Ba2Co(AsO4)2 (P-1, #2) was studied in ML-r2SCAN+U and HSE06, where its low-frequency dielectric constant equals 9.
C12H24N2O2 (P2_1/c, #14) was studied in ML-r2SCAN+rVV10, with HSE06's ε∞, where its low-frequency dielectric constant equals 3.6.
CdBeTe2 (Pmn2_1, #31) was studied in ML-r2SCAN and r2SCAN+rVV10, where its low-frequency dielectric constant equals 10.
Within ML-r2SCAN, BaGe2O5 (P-1, #2) is found to have a low-frequency dielectric constant of 12.